# Approximate values from a learned model for known or invented materials

Q: What does ML-r2SCAN+rVV10 with HSE06 band edges give for monolayer ZrSe3 on Cu3Au(111) (remark: this method failed a lab check)?
A: The electron barrier is 0.27 eV.

Task: estimate the ML-r2SCAN with HSE06's shift result for Ti$_{0.52}$Si$_{0.31}$Hf$_{0.17}$O$_{2}$ glass (remark: a learned potential made the glass; this method failed a lab check).
Answer: estimated Tauc gap 4.31 eV